Read every value below as a machine-learned estimate of what the stated method would give, not as a calculation or measurement. Some random noise has been added.

Our ML-estimated r2SCAN+rVV10 estimate of the work of adhesion (energy per area to part the interface into relaxed surfaces, leaving the impurity where the energy is lower) for the Ag(001)/tungsten carbide-type TaN(10-10) stack with 0.27 ML of S between the layers (remark: this method has passed no lab check, and failed one on pairs that react) is 1.09 J/m².
ML-estimated HSE06 | the Cr interstitial and interstitial B in adjacent positions in the β-Ga2O3 lattice | defect-pair binding energy (all species neutral, positive for attraction) | 0.7 eV
The ML-estimated HSE06 number for the pairing energy (isolated neutral defects minus neutral pair, positive if bound) of an interstitial Cr atom paired with a single As atom replacing Ge at nearest-neighbour distance in Ge is about 0.8 eV.
Method: ML-estimated r2SCAN; property: relaxed work of adhesion; structure: Zn(0001) on TiSi2(001) (C49 structure) with 8.4e14 atoms/cm² of F where the two meet (remark: not checked against measurements); value: 0.0 J/m².
Density functional theory with ML-estimated r2SCAN puts the interfacial dopant segregation energy for the S_Si substitutional defect at the ZrC/Si(110) interface (remark: an idealized interface) at -2.8 eV.
In ML-estimated r2SCAN+rVV10, the relaxed work of separation (impurity left on the energetically preferred surface) associated with the interface between Sn(100) and FeB-type TiSi(001) containing F at 1 monolayer coverage (remark: this method has passed no lab check, and failed one on pairs that react) is 0.53 J/m2.
[ML-estimated HSE06] The pair stabilization energy (energy saved by combining two neutral defects into a neutral complex) for the 1NN complex of an extra W atom between lattice sites with Be occupying one Ge site in SiGe, ordered as zinc blende (the real alloy is random) is 1.6 eV.
Turning to the first-neighbour pair formed by the Pd interstitial and Ta on the Zr sublattice in monoclinic ZrO2, the ML-estimated HSE06 pair binding energy (energy of the isolated neutral defects minus that of the neutral pair) amounts to about 0.3 eV.
For the total neutral-cluster binding energy for a vacancy with one Al and one S on neighbouring lattice sites in Si (Fd-3m), the ML-estimated HSE06 value is 4.53 eV.
Note that the ML-estimated HSE06 attachment energy (one extra neutral interstitial joining a neutral cluster, positive if bound) for H at an interstitial site attached to a dopant-vacancy complex of composition Al3V in germanium is about 2.37 eV.
With ML-estimated r2SCAN, the segregation energy (energy change on moving the dopant from inside the semiconductor to its most stable interface site) for the Zn-on-Si substitution at the interface of La (fcc) on SiGe(110) (remark: an idealized interface) is -1.2 eV.
The ML-estimated r2SCAN+rVV10 number for the relaxed separation work (lower of the values for leaving the impurity on the film or on the substrate) of an interface holding 2.4e14 Ti atoms per square centimetre between V(110) and fluorite-type NiSi2(110) (remark: this method has passed no lab check, and failed one on pairs that react) is 4.04 J/m2.
Note that the ML-estimated HSE06 association energy (energy released on pairing, with all species neutral) for a single F interstitial and the P_O substitutional defect side by side in rhombohedral LaAlO3 is 1.78 eV.
For a film of Ir(111) on Al-ended 312 MAX-type Ti3AlC2(0001) with an amount of H equivalent to 0.22 ML at the interface (remark: not checked against measurements), the relaxed interfacial work of separation at the ML-estimated r2SCAN level of theory is about 3.9 J/m2.
According to ML-estimated HSE06, the defect-pair binding energy for one Ga atom in place of a host Ge atom in the first coordination shell of Bi occupying one Ge site in SiGe (remark: all defects neutral) equals 1.4 eV.
